Surrogate-model predictions

Q: What does ML-DFT-HSE06 give for Be on Ca's site next to interstitial H in CaF2 (space group Fm-3m)?
A: The E_b for Be_Ca^+ + H_i^+ → (Be_Ca-H_i)^2+ (positive = bound) is 0.48 eV.

Q: What does ML-estimated DFT-HSE06 give for the S-Ba pair (S_O–Ba_Zr) in monoclinic zirconium dioxide (space group P2_1/c, monoclinic)?
A: The E_b for neutral pair from neutral constituents (positive = bound) is 2.5 eV.

Q: What does ML-estimated DFT-HSE06 give for the Cl-Fe pair (Cl_i–Fe_Ge) in diamond-cubic germanium?
A: The E_b for Fermi energy at the conduction band edge (positive = bound) is 0.66 eV.

Task: estimate the surrogate DFT-HSE06 result for the W-Ca pair (W_Al–Ca_Al) in rhombohedral LAO.
Answer: E_b for Ca_Al^0 + W_Al^3+ → (Ca_Al-W_Al)^3+ (positive = bound) 0.17 eV

Q: What does estimated DFT-HSE06 give for the Cl-Be pair (Cl_i–Be_Al) in corundum (aluminum oxide)?
A: The E_b for Be_Al^0 + Cl_i^+ → (Be_Al-Cl_i)^+ (positive = bound) is 1.6 eV.

Q: What does ML-predicted DFT-HSE06 give for Cd on La's site next to interstitial O in hexagonal La2O3 (space group P-3m1)?
A: The E_b for Fermi energy at mid-gap (positive = bound) is 0.22 eV.

Task: estimate the ML-DFT-HSE06 result for the Zr-K pair (Zr_Hf–K_Hf) in m-hafnia.
Answer: E_b for Fermi level at the host's own trapped hole's level (positive = bound) -0.07 eV

Q: What does surrogate DFT-HSE06 give for the N-W pair (N_i–W_Sn) in tetragonal rutile stannic oxide?
A: The E_b for W_Sn^+ + N_i^0 → (W_Sn-N_i)^+ (positive = bound) is 1.68 eV.

Task: estimate the ML-DFT-HSE06 result for the Si-Re pair (Si_Ga–Re_Ga) in CuAu-type InGaAs2 (ordered mixed crystal).
Answer: E_b for Re_Ga^+ + Si_Ga^+ → (Re_Ga-Si_Ga)^2+ (positive = bound) -0.25 eV

Q: What does estimated DFT-HSE06 give for the O-Cl pair (O_i–Cl_O) in bixbyite indium(III) oxide?
A: The E_b for Fermi level at the host's own trapped hole's level (positive = bound) is -1.1 eV.

Task: estimate the estimated DFT-HSE06 result for the Ni-H pair (Ni_i–H_i) in C-type scandia.
Answer: E_b for neutral pair from neutral constituents (positive = bound) 2.19 eV

Task: estimate the surrogate DFT-HSE06 result for La on Ge's site next to Mo on Ge's site in alpha-quartz GeO2 (space group P3121).
Answer: E_b for La_Ge^+ + Mo_Ge^2+ → (La_Ge-Mo_Ge)^3+ (positive = bound) -0.18 eV

Task: estimate the ML-predicted DFT-HSE06 result for the S-Cl pair (S_N–Cl_N) in Si2N2O (disilicon dinitride oxide) (space group Cmc2_1, orthorhombic).
Answer: E_b for Cl_N^2+ + S_N^+ → (Cl_N-S_N)^3+ (positive = bound) -1.15 eV

Task: estimate the ML-DFT-HSE06 result for the vacancy-Ag pair (V_Mo–Ag_Mo) in molybdenite (molybdenum disulphide) (space group P6_3/mmc, hexagonal).
Answer: E_b for neutral pair from neutral constituents (positive = bound) 1.78 eV

Task: estimate the ML-DFT-HSE06 result for the Br-As pair (Br_O–As_O) in InGaZnO4 (IGZO) (space group P2/m, monoclinic) (ordered mixed crystal).
Answer: E_b for As_O^- + Br_O^+ → (As_O-Br_O)^0 (positive = bound) 0.67 eV

Q: What does estimated DFT-HSE06 give for the vacancy-Hf pair (V_Sb–Hf_Ga) in cubic gallium antimonide?
A: The E_b for Hf_Ga^+ + V_Sb^+ → (Hf_Ga-V_Sb)^2+ (positive = bound) is 0.24 eV.

Q: What does ML-estimated DFT-HSE06 give for the H-C pair (H_i–C_i) in cubic yttria?
A: The E_b for neutral pair from neutral constituents (positive = bound) is 2.8 eV.

Q: What does ML-DFT-HSE06 give for Cd on Si's site next to Zn on Si's site in alpha-quartz SiO2 (space group P3221)?
A: The E_b for Cd_Si^- + Zn_Si^2- → (Cd_Si-Zn_Si)^3- (positive = bound) is -0.98 eV.

Q: What does ML-estimated DFT-HSE06 give for the Ti-Ga pair (Ti_Si–Ga_C) in 4H-silicon carbide?
A: The E_b for Fermi energy at mid-gap (positive = bound) is 0.37 eV.

Q: What does estimated DFT-HSE06 give for the Ge-B pair (Ge_B–B_N) in h-boron nitride (space group P6_3/mmc, hexagonal)?
A: The E_b for neutral pair from neutral constituents (positive = bound) is 2.73 eV.

Q: What does estimated DFT-HSE06 give for interstitial Cl next to interstitial Cr in zinc-blende ZnSe (space group F-43m)?
A: The E_b for Fermi energy at mid-gap (positive = bound) is 0.79 eV.

Q: What does ML-predicted DFT-HSE06 give for the Te-Ba pair (Te_As–Ba_Ga) in zincblende gallium(III) arsenide (space group F-43m, cubic)?
A: The E_b for Ba_Ga^0 + Te_As^+ → (Ba_Ga-Te_As)^+ (positive = bound) is 0.24 eV.

Q: What does estimated DFT-HSE06 give for the Y-Ta pair (Y_Hf–Ta_Zr) in HfZrO4 (HZO) (space group Pc, monoclinic) (ordered mixed crystal)?
A: The E_b for Fermi level at the host's own trapped hole's level (positive = bound) is -0.03 eV.

Task: estimate the ML-estimated DFT-HSE06 result for the Be-Al pair (Be_i–Al_Si) in diamond cubic silicon (space group Fd-3m, cubic).
Answer: E_b for Fermi energy at mid-gap (positive = bound) 1.22 eV